Surrogate-model predictions

zinc-blende SiGe, nearest-neighbor In_Si–Zn_Si pair, ordered alloy
functional: ML-HSE06
remark: shallow levels aren't counted
ε(2−/3−) − Ev: 0.77 eV

polar orthorhombic HfO2 (Pca21), nearest-neighbor Lu_Hf–Ta_Hf pair
functional: ML-estimated HSE06
remark: shallow levels aren't counted
ε(4−/5−) − Ev: 5.68 eV

A-type La2O3, nearest-neighbor Al_La–W_La pair
functional: ML-estimated HSE06
remark: shallow levels aren't counted
ε(3+/2+) − Ev: 2.85 eV

ZrHfO4 (Pc), nearest-neighbor Sc_Hf–W_Zr pair, ordered alloy
functional: ML-HSE06
remark: shallow levels aren't counted
ε(4−/5−) − Ev: 5.5 eV

sapphire (Al2O3), nearest-neighbor B_Al–Cd_Al pair
functional: surrogate HSE06
remark: shallow levels aren't counted
ε(0/−) − Ev: 1.47 eV

4H-SiC, nearest-neighbor Au_C–F_i pair
functional: estimated HSE06
remark: shallow levels aren't counted
ε(−/2−) − Ev: 2 eV

wurtzite AlN (P63mc), Na on Al's site next to Ti on Al's site
functional: estimated HSE06
remark: shallow levels aren't counted
ε(+/0) − Ev: 0.76 eV

Si2N2O (Cmc21), nearest-neighbor Ca_Si–F_N pair
functional: ML-HSE06
remark: shallow levels aren't counted
ε(2+/+) − Ev: 0.37 eV

C (Fd-3m), nearest-neighbor Al_C–Cu_i pair
functional: ML-predicted HSE06
remark: shallow levels aren't counted
ε(+/0) − Ev: 0.36 eV

low quartz (SiO2), nearest-neighbor Hf_Si–Li_Si pair
functional: surrogate HSE06
remark: shallow levels aren't counted
ε(2−/3−) − Ev: 4.51 eV

MgO (Fm-3m), Hf on Mg's site next to Te on O's site
functional: ML-HSE06
remark: shallow levels aren't counted
ε(4+/3+) − Ev: 0.64 eV

baddeleyite (ZrO2), nearest-neighbor I_O–I_O pair
functional: surrogate HSE06
remark: shallow levels aren't counted
ε(6+/4+) − Ev: 0.32 eV